# Neural-network predictions for real and hypothetical materials

ML-r²SCAN+rVV10 with HSE06 band edges predicts that the Nb(100)/SrIn$_2$O$_4$(001) contact (remark: this method failed a lab check) has an electron barrier of -0.10 eV.